Estimated by a model fitted to DFT

estimated r²SCAN+rVV10 gives rhombohedral Pt3Te4 (0001)/tetragonal Nb3Si2 (110) an interfacial work of separation of 1.9 J/m².
estimated r²SCAN+rVV10 gives orthorhombic BiTi8O7 (010)/trigonal TiS2 (0001) (remark: this method failed a lab check: work of separation) an interfacial work of separation of 1.23 J/m².
estimated r²SCAN+rVV10 gives cubic YPt3 (110)/hexagonal Co (10-10) an interfacial work of separation of 4.24 J/m².
estimated r²SCAN+rVV10 gives monoclinic Ta6S (10-1)/hexagonal Tm (0001) an interfacial work of separation of 3.05 J/m².
estimated r²SCAN+rVV10 gives orthorhombic ScGe2 (010)/orthorhombic BaZnF4 (110) (remark: this method failed a lab check: work of separation) an interfacial work of separation of 1.47 J/m².
estimated r²SCAN+rVV10 gives P-3m1 Sb2Te(0001) on P-3m1 TiSe2(0001) an interfacial work of separation of 0.32 J/m².
estimated r²SCAN+rVV10 gives monoclinic MoO2 (10-1)/trigonal SiTe2 (0001) an interfacial work of separation of 0.32 J/m².
estimated r²SCAN+rVV10 predicts that tetragonal Nb3B2 (100)/cubic NaBr (110) (remark: this method failed a lab check: work of separation) has an interfacial work of separation of 0.97 J/m².
estimated r²SCAN+rVV10 gives tetragonal Ca4As2O (001)/tetragonal AgYTe2 (001) an interfacial work of separation of 0.46 J/m².
estimated r²SCAN+rVV10 gives In (101) on a Ti-ended PbTiO3 (100) substrate (remark: this method failed a lab check: a work of adhesion's change between two substrates) an interfacial work of separation of 0.65 J/m².
estimated r²SCAN+rVV10 predicts that C15 YNi2 (111)/antiperovskite Na3OCl (110) (remark: this method failed a lab check: work of separation) has an interfacial work of separation of 1.58 J/m².
estimated r²SCAN+rVV10 predicts that C2/m Pt3Si(10-1) on Fd-3m Ge(110) (remark: this method failed a lab check: work of separation) has an interfacial work of separation of 2.66 J/m².
estimated r²SCAN+rVV10 predicts that MoSi2-type TaNi2 (110)/tetragonal BaTe3 (100) (remark: this method failed a lab check: work of separation) has an interfacial work of separation of 2.6 J/m².
estimated r²SCAN+rVV10 predicts that tetragonal TlInSe2 (100)/hexagonal SrAgP (10-10) has an interfacial work of separation of 0.68 J/m².
estimated r²SCAN+rVV10 gives Hf (0001) on a LaScO3 (010) substrate (remark: this method failed a lab check: a work of adhesion's change between two substrates) an interfacial work of separation of 2.11 J/m².
estimated r²SCAN+rVV10 gives Pbcn W2C(111) on I4/m Nb5Se4(110) an interfacial work of separation of 2.59 J/m².